Rough figures, taken from calculations and perturbed at random

α-Al2O3 (space group R-3c), carbon on the oxygen site paired with a Cu_i interstitial | approximate HSE06 (remark: C_O–Cu_i(+7) may not be converged; the host may rearrange around C_O–Cu_i(+7); C_O(+4) may not be converged; a level of C_O–Cu_i may be missing) | defect-pair binding energy for C_O(+4) + Cu_i(+3) → C_O–Cu_i(+7) -1.92 eV
β-Ga2O3, Be_Ga substitution next to Fe on the Ga site | approximate HSE06 | energy gain upon Be_Ga(0) + Fe_Ga(+1) → Be_Ga–Fe_Ga(+1) 0.35 eV
zinc-blende GaAs (space group F-43m), nearest-neighbour configuration of one Be atom in place of a host Ga atom and B substituting for Ga | approximate HSE06 | binding energy (attraction positive) for B_Ga(0) + Be_Ga(-1) → B_Ga–Be_Ga(-1) -0.12 eV
zinc-blende InP, complex of Be at a site normally held by In and Be occupying one In site at nearest-neighbour separation | approximate HSE06 | pair binding energy at total charge -2 -0.04 eV
wurtzite AlN, Ti on Al's site next to Zr on Al's site | approximate HSE06 | binding energy (Fermi level at mid-gap) -0.5 eV
α-quartz SiO2, C_O-Mg_Si complex | approximate HSE06 (remark: C_O–Mg_Si(+2) has rearranged away from the named sites; C_O–Mg_Si(+2) may not be converged; the host may rearrange around Mg_Si(0)) | association energy for C_O(+2) + Mg_Si(0) → C_O–Mg_Si(+2) 8.79 eV
bulk 2H-WS2, molybdenum in place of one tungsten atom next to a sulfur vacancy | approximate HSE06 | binding energy in the neutral charge state -0.25 eV
diamond-cubic Ge (space group Fd-3m), O_i interstitial beside substitutional silicon on the germanium sublattice | approximate HSE06 | binding energy for all-neutral constituents 1.2 eV
Si-I, Sb_Si substitutional defect immediately neighbouring N on the Si sublattice | approximate HSE06 | binding energy of the complex formed via N_Si(-1) + Sb_Si(+1) → N_Si–Sb_Si(0) 1.61 eV
4H-SiC (space group P63mc), complex of Mg on the Si site and a N_C substitution | approximate HSE06 | equilibrium binding energy at the conduction band's bottom 1.86 eV
monoclinic HfO2 (space group P21/c), S occupying one O site in the first coordination shell of the Ta_Hf substitutional defect | approximate HSE06 (remark: the host may rearrange around S_O–Ta_Hf(+7); S_O–Ta_Hf(+7) may not be converged; the host may rearrange around S_O(+6); S_O(+6) may not be converged; a level of S_O–Ta_Hf may be missing) | binding energy (positive if they attract) (S_O(+6) + Ta_Hf(+1) → S_O–Ta_Hf(+7)) -0.79 eV
Hf0.5Zr0.5O2 in hafnia's polar orthorhombic form, with Hf and Zr in alternate (001) planes, La on Hf's site next to interstitial H | approximate HSE06 | binding energy at E_F = the conduction band's bottom 0.52 eV
zinc-blende CdTe (space group F-43m), Ag on Cd's site next to a vacancy of Te | approximate HSE06 | complex binding energy with E_F at the valence band's top 0.57 eV
sinoite (Si2N2O), Al_Si-V_N complex | approximate HSE06 (remark: Al_Si–v_N can rearrange into a lower defect; v_N can rearrange into a lower defect) | pair binding energy at total charge 0 1.48 eV
monoclinic ZrO2, Ti on Zr's site next to Y on Zr's site | approximate HSE06 | binding energy (positive if they attract) (Ti_Zr(0) + Y_Zr(0) → Ti_Zr–Y_Zr(0)) 0.55 eV
2H-MoS2, V_Mo-H_i complex | approximate HSE06 (remark: v_Mo–H_i(-3) may not be converged) | binding energy of the pair in charge state -3 1.85 eV